Estimated by a model fitted to DFT

Within ML-r2SCAN, Co_i in charge state 0 in Al2O3 (corundum) is found to have a kinetic barrier to long-range diffusion of 1.76 eV. Interstitial Pd in charge state 0 in HfO2 (polar orthorhombic) was studied in estimated r2SCAN, where its energy barrier for diffusion (excluding formation) equals 1.16 eV. The Ca_Zr–V_Zr complex with charge -6 in ZrO2 (P21/c) (monoclinic) was studied in surrogate r2SCAN, where its activation energy for migration equals 2.61 eV. Within ML-estimated r2SCAN, Y-site Cd with an adjacent Y vacancy [-4] in Y2O3 (Ia-3) (bixbyite) is found to have a hopping barrier for long-range diffusion of 2.39 eV. I(C) diffusing via V(C) [-1] in SiC (4H) was studied in ML-estimated HSE06, where its migration barrier equals 4.57 eV.